Estimates, from a fitted model

# ML-estimated bulk modulus [GPa]; ML-estimated highest phonon frequency [meV]; ML-estimated formation enthalpy [eV/atom]
Mg<sub>2</sub>Cs<sub>3</sub>O<sub>4</sub>: 46.1 74 -2.06
P63/mmc Ti6AlSiO4: 182 71 -2.13
Fd-3m Sn2Bi2O7: 170 91 -1.66
I41/amd Mo2N0.94O0.06: 328 75 -0.30
SnTiBa<sub>2</sub>O<sub>6</sub>: 157 92 -3.01
CaBaTe<sub>4</sub>Si: 25.2 47 -1.18
CoO2Sm3 (I4/mmm, no. 139): 92 47 -2.13
KOs8: 258 31 0.15
BrCrTe: 19.5 33 -0.67
Zr0.93Pt0.2Se1.8: 64 33 -1.42
GaAs<sub>2</sub>: 53 37 -0.28
Cu<sub>2</sub>Cr<sub>4</sub>Mn<sub>3</sub>Te<sub>8</sub>S<sub>6</sub>: 54 41 -0.55
Fe1.8Mn1.2C: 181 86 -0.04
PbYClO<sub>2</sub>: 57 71 -2.57
Ge<sub>13</sub>Zr<sub>2</sub>: 91 34 -0.23
Gd<sub>3</sub>Er<sub>2</sub>Cd<sub>4</sub>Sb<sub>3</sub>Pd<sub>3</sub>: 78 25 -0.87